{"compound": "interface between cadmium(0001) and rock salt-structured barium oxide (001)", "method": "ML-r2SCAN+rVV10", "remark": "this method failed a lab check", "work of interfacial separation per unit area [J/m²]": 0.65}
{"compound": "interface between tungsten(110) and rutile-structured tin dioxide (101)", "method": "ML-r2SCAN+rVV10", "remark": "this method failed a lab check", "work of interfacial separation per unit area [J/m²]": 3.67}
{"compound": "interface between titanium nitride (001) and orthorhombic perovskite-structured sodium tantalate (010)", "method": "ML-r2SCAN+rVV10", "remark": "this method failed a lab check", "work of interfacial separation per unit area [J/m²]": 0.69}
{"compound": "Ga(010) on LaScO3(100) (orthorhombic perovskite structure)", "method": "ML-r2SCAN+rVV10", "remark": "this method failed a lab check", "work of interfacial separation per unit area [J/m²]": 1.14}
{"compound": "Sb(0001) on PtSi(011) (MnP structure)", "method": "ML-r2SCAN+rVV10", "remark": "this method failed a lab check", "work of interfacial separation per unit area [J/m²]": 0.92}
{"compound": "interface between antimony(0001) and berlinite-structured gallium phosphate (01−12)", "method": "ML-r2SCAN+rVV10", "remark": "this method failed a lab check", "work of interfacial separation per unit area [J/m²]": 0.29}
{"compound": "Mo(110) on V-ended V3Si(001) (A15 structure)", "method": "ML-r2SCAN+rVV10", "remark": "this method failed a lab check", "work of interfacial separation per unit area [J/m²]": 4.80}
{"compound": "interface between AgMg(110) and rock salt-structured potassium bromide (110)", "method": "ML-r2SCAN+rVV10", "remark": "this method failed a lab check", "work of interfacial separation per unit area [J/m²]": 0.36}
{"compound": "interface between palladium(111) and B-type pentoxide-structured tantalum pentoxide (100)", "method": "ML-r2SCAN+rVV10", "remark": "this method failed a lab check", "work of interfacial separation per unit area [J/m²]": 1.07}
{"compound": "interface between magnesium(0001) and B-terminated CuAl2-structured ditungsten boride (001)", "method": "ML-r2SCAN+rVV10", "remark": "this method failed a lab check", "work of interfacial separation per unit area [J/m²]": 2.44}
{"compound": "interface between chromium(110) and β-NaFeO2-structured lithium gallate (010)", "method": "ML-r2SCAN+rVV10", "remark": "this method failed a lab check", "work of interfacial separation per unit area [J/m²]": 2.20}
{"compound": "interface between copper(001) and rhombohedral trifluoride-structured aluminum fluoride (10−10)", "method": "ML-r2SCAN+rVV10", "remark": "this method failed a lab check", "work of interfacial separation per unit area [J/m²]": 0.26}
{"compound": "Ca(111) on YPO4(100) (zircon structure)", "method": "ML-r2SCAN+rVV10", "remark": "this method failed a lab check", "work of interfacial separation per unit area [J/m²]": 0.92}
{"compound": "interface between barium(110) and B-terminated aluminium diboride-structured titanium diboride (0001)", "method": "ML-r2SCAN+rVV10", "remark": "this method failed a lab check", "work of interfacial separation per unit area [J/m²]": 3.16}
{"compound": "CoAl(110) on MoSi-ended Mo3Si(001) (A15 structure)", "method": "ML-r2SCAN+rVV10", "remark": "this method failed a lab check", "work of interfacial separation per unit area [J/m²]": 3.79}
{"compound": "interface between copper(001) and gallium oxide (01−12) (corundum type)", "method": "ML-r2SCAN+rVV10", "remark": "this method failed a lab check", "work of interfacial separation per unit area [J/m²]": 1.52}
{"compound": "In(101) on LiCl(110) (rock salt structure)", "method": "ML-r2SCAN+rVV10", "remark": "this method failed a lab check", "work of interfacial separation per unit area [J/m²]": 0.30}
{"compound": "interface between CuPd(110) and spinel-structured zinc aluminate (001)", "method": "ML-r2SCAN+rVV10", "remark": "this method failed a lab check", "work of interfacial separation per unit area [J/m²]": 1.09}
{"compound": "Ta(110) on MgWO4(010) (wolframite structure)", "method": "ML-r2SCAN+rVV10", "remark": "this method failed a lab check", "work of interfacial separation per unit area [J/m²]": 1.58}
{"compound": "interface between molybdenum(110) and tugarinovite-structured molybdenum dioxide (−101)", "method": "ML-r2SCAN+rVV10", "remark": "this method failed a lab check", "work of interfacial separation per unit area [J/m²]": 3.09}
{"compound": "interface between silver(111) and X1 oxyorthosilicate-structured lanthanum oxyorthosilicate (−101)", "method": "ML-r2SCAN+rVV10", "remark": "this method failed a lab check", "work of interfacial separation per unit area [J/m²]": 0.70}
{"compound": "Os(0001) on Mo-ended SrMoO3(001) (cubic perovskite structure)", "method": "ML-r2SCAN+rVV10", "remark": "this method failed a lab check", "work of interfacial separation per unit area [J/m²]": 2.94}
{"compound": "interface between niobium(110) and ζ-Fe2N-structured dimolybdenum carbide (110)", "method": "ML-r2SCAN+rVV10", "remark": "this method failed a lab check", "work of interfacial separation per unit area [J/m²]": 4.62}
{"compound": "interface between rhodium(111) and Ti-terminated 312 MAX-structured titanium aluminum carbide 312 (0001)", "method": "ML-r2SCAN+rVV10", "remark": "this method failed a lab check", "work of interfacial separation per unit area [J/m²]": 6.10}